Approximate values from a learned model for real and hypothetical materials (not calculations):

[ML-r2SCAN] LaRh3P2 in P6/mmm, neutral La vacancy: change of the net moment by a vacancy = 0.00 μB